Calculated results with some random noise added

formula; system; method; remark; result
zinc blende GaP; Ga vacancy defect (Vac_Ga); approximate HSE06; v_Ga can rearrange into a lower defect; transition level above valence band (-1/-2) 0.33 eV
alpha-quartz GeO2; Si–F complex (Si_Ge–F_O); approximate HSE06; -; binding energy (positive if they attract) (Fermi level at mid-gap) -0.07 eV